Estimated by a model fitted to DFT

crystal & method & remark & ideal work of separation [J/m2] \\
\hline
Fd-3m LaPt$_{2}$(110) grown on Pm-3m CoAl(110) & surrogate r²SCAN+rVV10 & - & 3.25 \\
Pm-3m NdB$_{6}$(111) grown on P-3m1 PtSe$_{2}$(0001) & surrogate r²SCAN+rVV10 & - & 0.65 \\
Pm-3m Sr$_{3}$SnO(100) grown on Fm-3m RbCl(100) & surrogate r²SCAN+rVV10 & this method failed a lab check: work of separation & 0.33 \\
I-42d CuInS$_{2}$(101) grown on Pnnm FeAs$_{2}$(001) & surrogate r²SCAN+rVV10 & - & 1.41 \\